# Output of a DFT surrogate for real and hypothetical materials

Pd (Im-3m), (321) surface by ML-BEEF-vdW, on RPBE's structures → adsorption energy of H by BEEF-vdW -0.40 eV
LaTi13Sn5RhAu(11-20) slab (R3m) by ML-DFT (r2SCAN) → adsorption energy of O by r2SCAN -3.58 eV
Sc2HfO5 (Pnma), (001) surface by ML-DFT (r2SCAN) → surface energy 0.98 J/m2
monolayer ZrSe3 on In(101) by ML-r2SCAN+rVV10 with HSE06 band edges (remark: this method failed a lab check) → electron barrier 0.36 eV